Estimated by a model fitted to DFT

{"compound": "theta-Al2O3", "space_group": "C2/m", "system": "Sr on Al's site next to interstitial K", "method": "ML-estimated HSE06", "association energy (isolated defects minus complex) for Sr_Al^{+} + K_i^{+} ⇌ (Sr_Al–K_i)^{2+} [eV]": 0.08}